The numbers that follow are not calculations or measurements: all are machine-learned estimates of what the specified method would give. Some random noise has been added.

Note on NbO(110) (niobium monoxide structure) coated with Ti(0001), with S at an areal density of 8.0 nm^-2 at the boundary (remark: this method has passed no lab check, and failed one on pairs that react): film-substrate work of separation (including relaxation, with the impurity remaining on the surface where it is more stable) with ML-estimated r2SCAN+rVV10 is 2.49 J/m².
For RuAl(110)/TaB(111) (CrB structure) with 7.9 N atoms per square nanometre between film and substrate (remark: not checked against measurements), we find the ML-estimated r2SCAN relaxed work of adhesion to be 2.6 J/m2.
Note on Ti(0001) bonded to NbO(110) (niobium monoxide structure) with 4.0 atoms/nm² of Cl in between (remark: not checked against measurements): work of separation (relaxed separated slabs minus the joined interface, per unit area, with the impurity on its preferred side) with ML-estimated r2SCAN is 2.3 J/m².
Turning to Yb (fcc) on Si(111) with substitutional Ge on the Si site at the interface (remark: an idealized interface), the ML-estimated r2SCAN best-site segregation energy (interface minus semiconductor interior) amounts to -0.1 eV.
Density functional theory with ML-estimated HSE06 puts the binding energy (drop in energy from two distant neutral defects to one neutral pair) for the nearest-neighbour configuration of a single Hf interstitial and an interstitial Nb atom in Ge (Fd-3m) at 2.1 eV.
We consider Pt(001) on RuO2(110) (rutile structure) with 2.0e14 Cl atoms per square centimetre trapped beneath the film (remark: this method has passed no lab check, and failed one on pairs that react), for which the ML-estimated r2SCAN+rVV10 relaxed work of separation (impurity left on the energetically preferred surface) is 1.3 J/m².
With ML-estimated HSE06, the pair binding energy (neutral charge states, negative if unbound) for the 1NN complex of substitutional N on the O site with an interstitial B atom in tetragonal SrTiO3 is 3.47 eV.
The value we adopt for the ML-estimated r2SCAN+rVV10 relaxed separation energy per unit area of an overlayer of Re(0001) on tugarinovite-type MoO2(-101) with C at 0.38 monolayer coverage at the buried interface (remark: this method has passed no lab check, and failed one on pairs that react) is 2.1 J/m2.
The entry for a vacancy decorated with four Sb on adjacent substitutional sites in Si after capturing the O_i defect records the ML-estimated HSE06 interstitial detachment energy (cost of moving the added interstitial far from the cluster, all species neutral) as 0.7 eV.
The ML-estimated r2SCAN prediction for the relaxed work of separation (impurity left on the energetically preferred surface) of Ag(111) on HfO2(111) (baddeleyite structure) with F at 0.71 monolayer coverage between them (remark: not checked against measurements) is 1.54 J/m2.
Based on ML-estimated r2SCAN, the segregation energy (minimum dopant energy over interface sites minus its energy within the semiconductor) for a single Cl interstitial at the boundary between Ge(110) and a film of CaGe (remark: an idealized interface) is estimated at -2.06 eV.
Note that the ML-estimated HSE06 sequential binding energy (energy with which the preformed neutral cluster holds one further neutral interstitial) for one Ti atom in an interstitial position held at a vacancy with one Bi on neighbouring lattice sites in germanium is 2.60 eV.
Within ML-estimated HSE06, the neutral-pair binding energy for a defect pair in germanium with Zr substituting for Ge next to Sr occupying one Ge site comes to about 2.24 eV.
The ML-estimated HSE06 neutral-pair binding energy (positive when the pair is more stable than its separate neutral parts) for SiGe, ordered as zinc blende (the real alloy is random) containing interstitial Nb and substitutional Br on the Si site as nearest neighbours is 2.1 eV.
For the minimum segregation energy (interface minus semiconductor interior, at the most favourable site) for Be at a site normally held by Ge at the Au/Ge(110) interface (remark: an idealized interface), the ML-estimated r2SCAN value is -1.5 eV.
